# Estimates from a network trained on simulations for materials that may not exist

Ba2TaVO6 [No. 139] / ML-r2SCAN+U / ratio of bulk modulus to shear modulus: 1.64
SnTiO3 [P2/c] / ML-DFT-r2SCAN / ratio of bulk modulus to shear modulus: 1.50
GeClTe [No. 12] / ML-r2SCAN+rVV10 / ratio of bulk modulus to shear modulus: 1.84
Sn10H7Br2WO2 [No. 2] / ML-r2SCAN+rVV10 / ratio of bulk modulus to shear modulus: 2.09
CoAl5 [Pmma] / ML-DFT-r2SCAN / ratio of bulk modulus to shear modulus: 1.77
Fe2CuN [No. 63] / ML-DFT-r2SCAN / ratio of bulk modulus to shear modulus: 2.16
La8Mn8Si3C [No. 31] / ML-DFT-r2SCAN / ratio of bulk modulus to shear modulus: 1.60
PuTi7Tl4W3O31 [No. 88] / ML-DFT-r2SCAN / ratio of bulk modulus to shear modulus: 3.40
La3Ag2Sn2 [No. 12] / ML-DFT-r2SCAN / ratio of bulk modulus to shear modulus: 2.37
MgZr6N8 [No. 225] / ML-DFT-r2SCAN / ratio of bulk modulus to shear modulus: 1.39
CPdZn2 [Pmmn] / ML-DFT-r2SCAN / ratio of bulk modulus to shear modulus: 2.83
Mg4ZrBa5 [P4/mmm] / ML-DFT-r2SCAN / ratio of bulk modulus to shear modulus: 1.57